Surrogate-model predictions

| Formula | Functional | Remark | W_sep [J m-2] |
|---|---|---|---|
| titanium aluminide (001) grown on technetium(10-11) | ML-r2SCAN+rVV10 | - | 5.5 |
| ruthenium(0001) grown on chromium dioxide (110) | ML-r2SCAN+rVV10 | - | 1.9 |
| YMg(111) grown on hafnium ditelluride (0001) | ML-r2SCAN+rVV10 | - | 1.5 |
| Al3Sc(111) bonded to calcium carbonate (10−14) (calcite type) | ML-r2SCAN+rVV10 | this method failed a lab check: a work of adhesion's change between two substrates | 0.7 |
| Pa-3 PdAs2(110) on Fm-3m RbBr(110) | ML-r2SCAN+rVV10 | this method failed a lab check: work of separation | 0.4 |
| neodymium antimonide (100) grown on indium(001) | ML-r2SCAN+rVV10 | - | 1 |
| Pm-3m RuAl(111) on Fm-3m Au(111) | ML-r2SCAN+rVV10 | - | 3.3 |
| MgAg(110) grown on Zr3AlN(010) | ML-r2SCAN+rVV10 | - | 2.8 |
| lanthanum(111) bonded to Sr-terminated strontium zirconate (101) (orthorhombic perovskite type) | ML-r2SCAN+rVV10 | this method failed a lab check: a work of adhesion's change between two substrates | 1.3 |
| silver(111) grown on zinc tin phosphide (110) | ML-r2SCAN+rVV10 | this method failed a lab check: work of separation | 1.4 |
| C2/m Pt3Si(110) on Pmmn RuB2(001) | ML-r2SCAN+rVV10 | - | 4.8 |
| cobalt(0001) bonded to Mo-terminated molybdenum diboride (0001) (rhombohedral molybdenum diboride type) | ML-r2SCAN+rVV10 | this method has passed no lab check, and failed one on pairs that react | 4.9 |
| holmium monosulfide (100) grown on sodium lutetium sulfide (0001) | ML-r2SCAN+rVV10 | this method failed a lab check: work of separation | 0.6 |
| niobium arsenide (001) grown on lithium zinc phosphide (110) | ML-r2SCAN+rVV10 | this method failed a lab check: work of separation | 2.7 |
| P2/c InNbO4(110) on Pnma YAlO3(100) | ML-r2SCAN+rVV10 | - | 2.2 |
| R-3m Tl2O(0001) on P-3m1 MgI2(0001) | ML-r2SCAN+rVV10 | - | 0.2 |
| lanthanum rhodate (001) grown on antimony selenide (101) | ML-r2SCAN+rVV10 | - | 0.8 |
| ScPd3(110) grown on cadmium telluride (110) | ML-r2SCAN+rVV10 | this method failed a lab check: work of separation | 1.7 |
| trivanadium silicide (110) grown on lanthanum copper oxyselenide (102) | ML-r2SCAN+rVV10 | this method failed a lab check: work of separation | 2.6 |
| Pm-3m Ti3AlC(100) on P4/nmm BaHfN2(001) | ML-r2SCAN+rVV10 | this method failed a lab check: work of separation | 1.8 |
| ruthenium(10-11) grown on tetragonal molybdenum dioxide (101) | ML-r2SCAN+rVV10 | - | 3.2 |
| diplatinum silicide (101) grown on beryllium telluride (111)A | ML-r2SCAN+rVV10 | this method failed a lab check: work of separation | 1.6 |
| AgMg(110) bonded to titanium disilicide (010) (C54 structure) | ML-r2SCAN+rVV10 | this method has passed no lab check, and failed one on pairs that react | 2 |
| terbium arsenide (100) grown on lithium orthotantalate (001) | ML-r2SCAN+rVV10 | this method failed a lab check: work of separation | 1.2 |